Properties predicted by machine learning for known or invented materials.

Formula & Symmetry & Functional & Remark & Maximum zone-center phonon frequency (no LO-TO splitting) [cm-1] \\
\hline
monoclinic Mn$_{3}$Zn$_{3}$SiTe$_{4}$S$_{4}$ & Cc, No. 9 & ML-r2SCAN+rVV10 & without LO-TO splitting & 439 \\
YAl4 & I4/mmm & ML-r²SCAN & without LO-TO splitting & 396 \\
orthorhombic AgMg$_{2}$BO$_{4}$ & Pmn2$_{1}$, No. 31 & ML-r²SCAN & without LO-TO splitting & 917 \\
Tl2Ba3Mo3Re2O20 & I41/a & ML-r²SCAN & without LO-TO splitting & 964 \\
orthorhombic BaB$_{4}$Te$_{7}$ & Pmn2$_{1}$, No. 31 & ML-r²SCAN & without LO-TO splitting & 625 \\
K2Na4Sr3CeGe2O12 & C2, No. 5 & ML-r2SCANh & without LO-TO splitting & 733 \\
tetragonal Ra$_{2}$SiSb$_{4}$ & I-42d, No. 122 & ML-r²SCAN & without LO-TO splitting & 306 \\
tetragonal Rb$_{2}$Cd$_{4}$PoI$_{8}$ & I4/m, No. 87 & ML-HSEsol & without LO-TO splitting & 171 \\
monoclinic actinium silver gallium oxide (Ac$_{7}$Ag$_{8}$GaO$_{16}$) & Cm, No. 8 & ML-B3LYP & without LO-TO splitting & 633 \\
orthorhombic Ge$_{2}$OSe & Pmc2$_{1}$, No. 26 & ML-r2SCAN+rVV10 & without LO-TO splitting & 538 \\
cubic barium palladium oxide (BaPd$_{3}$O$_{4}$) & Pm-3n, No. 223 & ML-r²SCAN & without LO-TO splitting & 518 \\
GdBi5RuCl4O9 & Pmm2 & ML-r²SCAN & without LO-TO splitting & 630 \\
InTaO4 & C2/m & ML-r²SCAN & without LO-TO splitting & 915 \\
RbNa2CuO2 & I4mm & ML-r²SCAN & without LO-TO splitting & 628 \\
cubic palladium telluride (Pd$_{17}$Te$_{15}$) & Pm-3m, No. 221 & ML-r²SCAN & without LO-TO splitting & 189 \\
orthorhombic ordered Li$_{2}$Hf$_{0.5}$Ti$_{0.5}$O$_{3}$ & Fddd, No. 70 & ML-PBE0 & without LO-TO splitting & 736 \\
cubic thallium titanium oxide (Tl$_{2}$Ti$_{2}$O$_{7}$) & Fd-3m, No. 227 & ML-r2SCAN+U & without LO-TO splitting & 750 \\
triclinic K$_{5}$Te$_{6}$AsAu$_{10}$ & P-1, No. 2 & ML-r2SCAN+rVV10 & without LO-TO splitting & 209 \\
orthorhombic Au-Ir compound AuIr$_{2}$ & Immm, No. 71 & ML-r²SCAN & without LO-TO splitting & 188 \\
tetragonal Ba$_{8}$Po$_{3}$Sn$_{5}$O$_{24}$ & I4$_{1}$/acd, No. 142 & ML-r²SCAN & without LO-TO splitting & 723 \\
cubic magnesium chromium selenide (MgCr$_{2}$Se$_{4}$) & Fd-3m, No. 227 & ML-r2SCAN+rVV10 & without LO-TO splitting & 312 \\
LaAl3O6 & C2/c & ML-r²SCAN & without LO-TO splitting & 922 \\
monoclinic calcium aluminum bismuth oxide (Ca$_{2}$Al$_{6}$BiO$_{13}$) & C2, No. 5 & ML-r²SCAN & without LO-TO splitting & 848 \\
monoclinic barium zinc manganese fluoride (BaZnMnF$_{7}$) & P2$_{1}$/c, No. 14 & ML-r2SCAN+U & without LO-TO splitting & 607 \\